Q: What does ML-r2SCAN meta-GGA give for Hf<sub>10</sub>Al<sub>2</sub>B<sub>2</sub>S<sub>2</sub>N<sub>5</sub> in #156?
A: The C13 is 110 GPa.

Q: What does ML-HSE06 hybrid DFT give for Ga on Ge's site in ScAuGe in F-43m (remark: further charges may be stable)?
A: The (0/-) thermodynamic transition level below the conduction band edge is 0.5 eV.

Task: estimate the ML-r2SCAN+rVV10 result for La<sub>4</sub>Mn<sub>3</sub>NiSi<sub>4</sub> in #115.
Answer: atomic volume 21 Å^3/atom

Q: What does ML-r2SCAN meta-GGA give for SrY<sub>2</sub>Si<sub>2</sub>O<sub>7</sub>F<sub>2</sub> in #2?
A: The electron-polaron binding energy E<sub>b</sub> is 184 meV.

Q: What does ML-r2SCAN meta-GGA give for LaNi<sub>3</sub>Cr<sub>2</sub> in #191?
A: The negative ratio of transverse to axial strain is 0.31.

Task: estimate the ML-r2SCAN+rVV10 and r2SCAN result for Sc2Te2Se in R3m.
Answer: effective d<sub>33</sub> along the optimum direction 9 pC/N

Task: estimate the ML-r2SCAN meta-GGA result for TiRhZnGa in #216.
Answer: R at λ = 633 nm 57 %

Task: estimate the ML-r2SCAN meta-GGA result for MgTi<sub>6</sub>Zn<sub>2</sub>Ni<sub>6</sub> in #13.
Answer: d(log moment)/d(log volume) 2.7

Task: estimate the ML-r2SCAN+rVV10 shifted to the HSE06 gap result for Ac<sub>2</sub>SeS<sub>2</sub> in #36.
Answer: RI at 589 nm 2.6

Task: estimate the ML-r2SCAN meta-GGA result for La<sub>3</sub>Zn<sub>3</sub>Ni<sub>2</sub>Pd in #189.
Answer: atomic volume 20 Å^3/atom

Q: What does ML-r2SCAN meta-GGA give for Hf3TiPt4 in I4/mmm?
A: The density is 16 g/cm3.

Task: estimate the ML-r2SCAN meta-GGA result for SrAg<sub>2</sub>Zn<sub>3</sub> in #191.
Answer: DOS(E<sub>F</sub>) 0.44 per eV per atom

Task: estimate the ML-r2SCAN+rVV10 with HSE06 band edges result for Nd on Cd's site in Cd3Te2Se in Cc (in the growth that favours it most) (remark: further charges may be stable).
Answer: defect formation energy at the valence band maximum (q = 0) 1.8 eV

Task: estimate the ML-r2SCAN meta-GGA result for Mg2V8FeIr10 in P-1.
Answer: absorption cross section per particle volume (C<sub>abs</sub>/V) for a small sphere immersed in water, 400 to 700 nm 8.1 μm²/μm³

Task: estimate the ML-DFT (PBEsol) result for NbMo<sub>6</sub>S<sub>8</sub> in #1.
Answer: Young's modulus 108 GPa

Task: estimate the ML-r2SCAN meta-GGA result for Ti<sub>10</sub>In<sub>4</sub>Tc<sub>2</sub>AgAu<sub>5</sub> in #139.
Answer: density 10 g/cm3

Task: estimate the ML-r2SCAN meta-GGA result for C<sub>15</sub>H<sub>10</sub>BrNO<sub>2</sub> in #2.
Answer: band gap E<sub>g</sub> neglecting spin-orbit coupling (r2SCAN) 2.4 eV

Q: What does ML-r2SCAN + SOC give for grossular (Ca<sub>3</sub>Al<sub>2</sub>Si<sub>3</sub>O<sub>12</sub>)?
A: The r²SCAN energy gap with spin-orbit interaction is 6.0 eV.

Q: What does ML-r2SCAN meta-GGA give for Mg<sub>6</sub>Ge<sub>9</sub>Ir<sub>5</sub> in #62?
A: The spin polarization of the current is 12 %.

Q: What does ML-r2SCAN meta-GGA give for Gd<sub>3</sub>BeAlS<sub>7</sub> in #173 (at 300 K)?
A: The percentage share of four-phonon interactions in the scattering of heat-conducting phonons is 4.8.

Task: estimate the ML-r2SCAN+rVV10 shifted to the HSE06 gap result for CrOS<sub>2</sub> in #70.
Answer: maximum theoretical PV efficiency for a 0.5-micrometer-thick absorber (direct absorption only) 26 %

Q: What does ML-r2SCAN+rVV10 give for LaHCl<sub>2</sub> in #194?
A: The highest lattice vibrational frequency is 1215 cm⁻¹.

Q: What does ML-r2SCAN meta-GGA give for ScRuAs in #189?
A: The universal elastic anisotropy (A<sub>U</sub>) is 0.06.

Task: estimate the ML-r2SCAN meta-GGA result for MgAuBe in P-62m.
Answer: phonon free energy F<sub>ph</sub>(298 K) -3 meV atom⁻¹

Q: What does ML-r2SCAN+rVV10 give for MoO<sub>2</sub> (100) (P4<sub>2</sub>/mnm) on a Tb<sub>2</sub>O<sub>2</sub>Te (101) (I4/mmm) substrate?
A: The shortest interfacial contact distance is 2.4 Å.

Task: estimate the ML-HSE06 hybrid DFT result for BaLi(GeO<sub>4</sub>)<sub>2</sub> in #2.
Answer: estimated minimum direct band gap 4.1 eV

Task: estimate the ML-r2SCAN meta-GGA result for KNaPtF6 in P21/c.
Answer: c<sub>V</sub>(298 K) 0.52 J/(g K)

Task: estimate the ML-r2SCAN meta-GGA result for Nb<sub>2</sub>RhCr in #139.
Answer: SOC-corrected formation energy -0.1 eV/atom

Task: estimate the ML-r2SCAN meta-GGA result for V<sub>Ag</sub><sup>0</sup> in Ag<sub>2</sub>Ge in #147.
Answer: change in total supercell magnetisation on introducing a vacancy 0.00 Bohr magnetons

Task: estimate the ML-r2SCAN meta-GGA result for Y<sub>4</sub>SiC<sub>2</sub>S in #187 (remark: probably metallic, and in good metals electrons carry most of the heat).
Answer: theoretical minimum κ<sub>L</sub> 1.1 W m-1 K-1

Task: estimate the ML-HSE06 hybrid DFT result for Al<sub>2</sub>Cr<sub>2</sub>Fe<sub>2</sub>O<sub>9</sub> in #115.
Answer: below-bandgap Fresnel reflectance 0.13

Q: What does ML-r2SCAN+rVV10 give for Ba<sub>3</sub>Y<sub>2</sub>O<sub>6</sub> in #2?
A: The universal elastic anisotropy (A<sub>U</sub>) is 0.9.